compound  theory  interface energy [J m⁻²]
3C-SiC(110) covered by TaB  ML-r²SCAN  2.96
InGaAs2(001) covered by ScGa2  ML-r²SCAN  0.27
BAs(001) covered by Ti2AlN  ML-r²SCAN  -0.37
6H-SiC(0001) covered by Sc5Sn3  ML-r²SCAN  1.45
Si(111) covered by CoSn2, with interfacial Pt  ML-r²SCAN  0.01
ScGa2 on ZnS(001)  ML-r²SCAN  -0.16
AlN(000-1) covered by Zr3In  ML-r²SCAN  0.97
InGaP2(001) covered by NiSi2  ML-r²SCAN  0.66
Ge(110) covered by BeCu  ML-r²SCAN  1.20
CdS(0001) covered by Ni2In  ML-r²SCAN  0.12
Y3Ge5 on 6H-SiC(000-1)  ML-r²SCAN  1.56
AlN(10-10) covered by LaH2  ML-r²SCAN  1.53
c-BN(001) covered by PdPb2  ML-r²SCAN  5.03
GaP(001) covered by NbIr  ML-r²SCAN  0.80
GaSb(110) covered by HfPd3  ML-r²SCAN  0.86
AlGaN2(000-1) covered by Ru  ML-r²SCAN  2.57
Hf5Ga3 on CdZnTe2(001)  ML-r²SCAN  0.25
ZnSe(001) covered by YS  ML-r²SCAN  -0.75
Nb2AlC on In2AsP(001)  ML-r²SCAN  0.19
Ga2AsP(110) covered by PtGa2  ML-r²SCAN  0.94
ZnO(0001) covered by ErBi  ML-r²SCAN  -2.95
ZnSe(001) covered by HfC  ML-r²SCAN  0.24
MoNi4 on InGaAs2(001)  ML-r²SCAN  0.75
GaP(110) covered by NiSb  ML-r²SCAN  0.93